Surrogate-model predictions

Within ML-estimated r2SCAN+rVV10, the iron(110)/Sr-terminated SrVO$_{3}$(001) interface (remark: this method has passed no lab check, and failed one on pairs that react) is found to have an interfacial cleavage energy of 1.21 J/m2.
Within ML-estimated r2SCAN+rVV10, an orthorhombic FeAl$_{3}$Si$_{2}$(001)/cubic sodium bromide (100) junction (remark: this method failed a lab check: work of separation) is found to have a work of separation (WoS) of 0.41 J/m2.
a cubic PdCu$_{3}$(100)/silica(101) (I-42d) junction was studied in ML-estimated r2SCAN+rVV10 (remark: this method failed a lab check: work of separation), where its work of separation (WoS) equals 1.98 J/m2.
a hexagonal magnesium(10-11)/hexagonal molybdenum ditelluride (0001) junction was studied in ML-estimated r2SCAN+rVV10 (remark: this method failed a lab check: work of separation), where its work of separation (WoS) equals 0.55 J/m2.